# A fitted model's guesses (not first-principles results)

crystal, symmetry, system, functional, remark, result
PbTiO3 (PTO), "I4/m, no. 87", missing O atom, ML-DFT-HSE06, further charges may be stable, transition level above valence band (0/-1) 3.18 eV
orthorhombic Pd2B (110)/rhombohedral CdCN2 (01-12) Schottky contact, -, -, ML-r2SCAN+rVV10 with HSE06 band edges, this method failed a lab check, electron barrier 2.14 eV
Si/Ga2Mg2O5 interface, -, -, ML-r2SCAN with hybrid band edges, a learned potential made the glass; this method failed a lab check, electron barrier 0.23 eV
"a-Ga–Ge–As–Se (8 at.% Ga, 16 at.% Ge, 23 at.% As and 53 at.% Se)", -, -, ML-DFT-r2SCAN, a learned potential made the glass, static dielectric constant 11.8